Formula  Symmetry  Case  Theory  Remark  Result
Fd-3m YPt2(111) on I41/amd TaBO4(110)  -  -  ML-r2SCAN+rVV10  this method failed a lab check  interfacial work of separation 2.10 J/m²
YPO$_4$(100)–Al(111) interface  -  -  ML-r2SCAN+rVV10  this method failed a lab check  interfacial work of separation 0.61 J/m²
PtTiF$_6$ (platinum titanium fluoride)  #12  -  ML-r2SCAN+rVV10  -  electron effective mass m* 2.51 m_0
a-Si$_{0.8}$Ge$_{0.2}$O$_{1.71}$N$_{0.19}$ in contact with In$_2$AsP  -  -  ML-r2SCAN with hybrid band edges  a learned potential made the glass; this method failed a lab check  ΔE$_c$ (Si$_{0.8}$Ge$_{0.2}$O$_{1.71}$N$_{0.19}$ relative to In$_2$AsP) 3.87 eV
Sc$_2$Ti$_2$O$_7$ (scandium titanium oxide)  #227  neutral vacant O site (VO), O-rich  ML-r2SCAN  -  formation energy 4.72 eV
KTaO$_3$/Ca$_{0.5}$Pb$_{0.5}$HfO$_3$ interface on a (001) BiLuO$_3$ substrate  -  -  an ML model of a dielectric-dependent hybrid + SOC  this method failed a lab check  hole barrier from KTaO$_3$ into Ca$_{0.5}$Pb$_{0.5}$HfO$_3$ -0.76 eV
Hf2N2S  Immm  C on N's site, in the growth that favours it most  ML-r2SCAN with HSE06 band edges  further charges may be stable  ΔH$_f$ (E$_F$ = E$_{VBM}$ + E$_g$/2) 1.39 eV
IrV/a-HfO$_2$  -  -  ML-r2SCAN  a learned potential made the glass  unrelaxed work of adhesion 3.16 J/m²
intermetallic ReAl$_2$  #181  (21$\bar{3}$0) surface plane  ML-r2SCAN  -  workfunction 4.44 eV
intermetallic Li$_3$FeNi$_6$  #8  -  ML-r2SCAN  -  shear modulus 57 GPa
Cd$_{10}$As$_3$P$_2$Br$_5$  #8  -  ML-r2SCAN+rVV10  -  bulk modulus B 34.3 GPa
amorphous Si58La31Y11 oxynitride with 7% N  -  -  ML-r2SCAN  a learned potential made the glass  ΔE$_f$ -3.15 eV atom⁻¹
(001) PrCo4B surface  C2, #5  -  ML-r2SCAN  -  workfunction 3.10 eV
FeCo$_2$Ir$_2$Pt$_2$Rh  #123  paired Pt-on-Ir and Ir-on-Pt antisites, charge: 0  ML-r2SCAN  -  formation energy of a close antisite pair -0.14 eV
K$_3$Ga$_3$(SeO$_6$)(AsO$_4$)$_2$  #150  (10$\bar{1}$0) surface plane  ML-PBEsol  -  IP 6.15 eV
BaIn$_4$Ga$_5$AsIr$_2$  #44  -  ML-r2SCAN  -  unscreened plasma frequency 3.48 eV